IrZrMo<sub>14</sub>O<sub>32</sub> (P1, No. 1), (001) facet / ML-r²SCAN / surface energy per unit area 1.16 J m-2
bilayer VCl3 (group 151) / ML-r2SCAN+rVV10 (remark: this method failed a lab check) / W<sub>sep</sub> 0.199 J m-2